Estimates, from a fitted model

Columns: ML-estimated Debye temperature [kelvins]; ML-estimated formation enthalpy [eV per atom]
Ti₂AlO₀.₃N₀.₇: 649 -1.3
P6/mmm Nb0.46Mo0.54B2: 794 -0.55
Cmcm GeIn₂La₂: 231 -0.71
Fe₃N₉Sr₈: 323 -0.76
CoCs₂: 79.0 0.15
Ag₃Ni₂O₆Sb: 311 -1.0
Cs2Cu6Sb3As3: 188 -0.24
Nb0.52Ta0.48: 255 -0.05